1. AlZnEr₆ (space group I4/mmm): ML-DFT (r2SCAN) lowest plasma frequency 1.38 eV
2. Cu₂IrTi₃ (space group Cmmm): ML-DFT (r2SCAN) lowest plasma frequency 2.73 eV
3. Ga₆Cu₆Hf (space group Immm): ML-DFT (r2SCAN) lowest plasma frequency 4.79 eV
4. ZnPdNbSr (space group R3m): ML-DFT (r2SCAN) lowest plasma frequency 1.48 eV